Surrogate-model predictions

## Zr3AlN (021)/Cu (110) interface
surrogate r2SCAN+rVV10 results
interfacial work of separation: 3.56 J/m^2

## ZrTe2 (0001)/tetragonal HfO2 (101) interface
surrogate r2SCAN+rVV10 results
remark: this method failed a lab check: work of separation
interfacial work of separation: 0.3 J/m^2

## Nb2C (201)/MoP2 (010) interface
surrogate r2SCAN+rVV10 results
interfacial work of separation: 3.71 J/m^2

## LaSb (100)/ScSb (100) interface
surrogate r2SCAN+rVV10 results
interfacial work of separation: 0.75 J/m^2

## TlBiS2 (01-12)/YCuS2 (100) interface
surrogate r2SCAN+rVV10 results
interfacial work of separation: 0.62 J/m^2

## SnO2 (100)/KMgF3 (110) interface
surrogate r2SCAN+rVV10 results
interfacial work of separation: 1.55 J/m^2

## CaSnF6 (01-12)/MgRh2O4 (111) interface
surrogate r2SCAN+rVV10 results
interfacial work of separation: 0.9 J/m^2

## Fd-3m LiGa(111) on F-43m CuCl(110)
surrogate r2SCAN+rVV10 results
remark: this method failed a lab check: work of separation
interfacial work of separation: 0.92 J/m^2